Neural-network predictions for known or invented materials:

At the ML-r2SCAN with HSE06's shift level, melt-quenched amorphous germanium-antimony-tellurium (14 at.% Ge, 16 at.% Sb and 70 at.% Te) (remark: a learned potential made the glass; this method failed a lab check) shows a predicted E_Tauc of 0.5 eV.
According to ML-HSE06 + SOC, Si₁₋ₓGeₓ (x = 0.53125)/Si₁₋ₓGeₓ (x = 0.5) on a (001) Si₀.₀₆₂₅Ge₀.₉₃₇₅ substrate (remark: this method failed a lab check) has a CBO (Si₀.₅Ge₀.₅ − Si₀.₄₆₈₇₅Ge₀.₅₃₁₂₅) of 0.0 eV.